Machine-learning estimates, not calculations

surrogate HSE06 predicts that a Ni dopant on a Zn site complexed with F in an interstitial position in zinc blende ZnS [F-43m] has a pair binding energy for (Ni_Zn–F_i)′′ from Ni_Zn′ + F_i′ (positive means attraction) of -0.18 eV.
ML-HSE06 gives a W dopant on a Hf site complexed with Ni in an interstitial position in ferroelectric orthorhombic hafnium dioxide a pair binding energy for (W_Hf–Ni_i)′′ from W_Hf′′ + Ni_i^{×} (positive means attraction) of 1.11 eV.
ML-HSE06 predicts that Nb on Ga's site next to interstitial Co in wurtzite GaN [P63mc] has a pair binding energy for (Nb_Ga–Co_i)^{×} from Nb_Ga^{×} + Co_i^{•} + e⁻ (positive means attraction) of 0.56 eV.
ML-estimated HSE06 predicts that an Ag dopant on a Zn site complexed with a Si dopant on an O site in zinc(II) oxide has a pair binding energy for EF at midgap (positive means attraction) of 1.66 eV.
ML-predicted HSE06 gives W on Ga's site next to W on In's site in CuAu-I ordered InGaAs2 [P-4m2] (an ordered alloy) a pair binding energy for (W_Ga–W_In)^{••} from W_Ga^{•} + W_In^{•} (positive means attraction) of -0.04 eV.
surrogate HSE06 gives a S dopant on an O site complexed with a S dopant on an O site in bixbyite indium sesquioxide a pair binding energy for (S_O–S_O)^{••••••} from S_O^{••} + S_O^{••••} (positive means attraction) of -0.95 eV.
surrogate HSE06 predicts that a Mn dopant on an Al site complexed with a Ti dopant on an Al site in aluminium nitride has a pair binding energy for neutral pair from neutral constituents (positive means attraction) of 2.04 eV.
ML-predicted HSE06 predicts that a Sc dopant on a Zn site complexed with a native O interstitial in indium gallium zinc oxide [P2/m] (compositionally ordered alloy) has a pair binding energy for (Sc_Zn–O_i)^{••} from Sc_Zn^{•} + O_i^{•} (positive means attraction) of -0.31 eV.